ML estimates for materials that may not exist

- SrOCl (P4/nmm): ML-r2SCAN+U+rVV10 D_calc 3.86 g/cm³